1. amorphous SiO$_{2}$/HfO$_{2}$ stack with an oxide layer whose cations are 50% magnesium and 50% scandium at a combined areal density of 3.6×10¹⁴ cm⁻²: ML-r²SCAN (remark: a learned potential made the glass; this method failed a lab check; the HfO2 is largely crystalline) ΔV$_{T}$ -0.256 V
2. AlV$_{2}$GaBi$_{2}$O$_{12}$ [P1]: ML-HSE electronic contribution to the dielectric constant 5.33